Estimates, from a fitted model

# ML-estimated bandgap [electronvolts]; ML-estimated elastic modulus E [gigapascals]; ML-estimated shear modulus [GPa]; ML-estimated microhardness [GPa]
AgGaSe14Sn5Zn2 1.32 42 16 2.10
Nb4MgAs2O14 3.15 130 50 7.1
Ag3Ga6VGd2S16 1.81 55 21 3.09
SnSe4As2 0.99 53 22 1.02
SiHgS3 2.65 37 14 1.56
Sn2AlRbS6 2.71 36 14 2.15
Si0.98Ge0.02PbS3 2.59 43 17 1.64
Cu2ZnSnS2.32Se1.68 1.29 72 27 2.82
Na0.96Li0.04HO 5.15 38 15 1.61
CeCo7IO15 1.17 170 65 10.4
CoAl2Br8 (C2/m) 3.55 16 6.1 1.02
Ce2TiN2O2 1.28 200 76 10.6
Ta2Rb3TbSe11 1.59 26 10 1.49
K0.92Cs0.08F 10.30 40 15 0.320
Cd4Co0.005GeS5.7O0.3 2.53 49 18 2.33
SnH5CI2.67Br0.33N2 (Amm2) 1.56 14 5.6 1.07
Cd12Ge17In8O58 3.57 140 50 7.2
Ba0.9Sr0.1ZnGeSe4 2.51 44 17 2.33
CsHfCuS3 1.62 62 25 2.50
Cs6Rb3Eu2Bi3Cl22 2.34 20 7.6 0.81
Al0.52In0.48N 2.93 230 90 11.8
Rb2PtI5.8Br0.2 (Fm-3m) 1.27 17 6.4 0.72
Mg0.7Mn0.3SiN2 4.33 250 100 15.0
YLa2ClO4 5.15 110 42 4.00
Nd2Ru0.2Ir1.8O7 0.22 180 66 11.2
KSiAsS5 2.65 27 11 1.25
Rh0.2Co0.8Sb2.92 0.21 150 62 5.5
HgBi2Se4 0.60 42 16 0.85
CaTiP2O8 3.44 130 52 7.8
Cr1.4Sb0.6O3 2.24 190 74 11.5
Bi0.9Nb0.1ClO 2.98 66 27 1.38
ZrTeS 0.68 53 22 1.57